According to ML-r²SCAN, Co16Ni8PPt7N8 (space group R3m) has an estimated E_g of 0.00 eV.
At the ML-r2SCAN+U level, BaNi(WO4)2 (space group #13) shows a CBM effective mass of 5.2 m₀.
According to ML-r2SCAN+rVV10, La3CBi (space group #65) has a formation energy per atom of -0.66 eV per atom.
According to ML-r²SCAN, a neutral Ir vacancy (V(Ir)) in CdZr4Ir3 (space group #194) (Ir-rich) has a defect formation enthalpy ΔH_f of 2.35 eV.
According to ML-r2SCAN+rVV10, C7H6CdN4S2 (space group #14) has a CBM effective mass of 5.1 m₀.
According to ML-r²SCAN, Nb3Au2/ZnS(110) has a γ_int of 0.66 J m-2.
According to ML-r²SCAN, Lu10Si6P (space group #162) has a formation energy per atom of -0.88 eV per atom.
At the ML-r²SCAN level, ThPd2B2S (space group #139) shows a resistivity ρ at 300 K of 39.7 μΩ·cm.
According to an ML model of the study of adsorption in HSE06+D4 (starting from r2SCAN's structures), the (11-22) face of In2(HPO3)3 (space group #176) has an adsorption energy E_ads of CO calculated using HSE06 with the D4 dispersion correction of -0.53 eV.
According to ML-r2SCAN+rVV10, amorphous C88La12 oxide (remark: a learned potential made the glass) has an energy of formation from the elements of -2.36 eV per atom.
At the ML-r2SCAN+rVV10 level, Ca2TeSe (space group #166) (remark: without LO-TO splitting) shows an ω_max(Γ) of 226 cm^-1.
At the ML-r²SCAN level, BiCu2S3 (space group P4mm) shows an estimated E_g of 0.00 eV.